# Neural-network predictions for materials that may not exist

Ge29As10Te34Se27 glass (at.%) | ML-r2SCAN+D3 (remark: a learned potential made the glass) | formation energy -0.02 eV/atom
Cs4VSe4 (space group P42/nmc) | ML-r2SCAN+rVV10 | electron band mass 5.3 m_0
Zn (space group Im-3m), dilute Mn solute | ML-r2SCAN | solution energy relative to the elemental solute -0.06 eV
CuPt2Ba (space group No. 59) | ML-r2SCAN | intrinsic resistivity at 300 K 14.5 micro-ohm cm